Machine-learning estimates, not calculations

[surrogate r2SCAN+rVV10] Ni3Si(111) [Pm-3m]/Co(100) [Fm-3m]: work of separation W_sep = 4.3 J m⁻²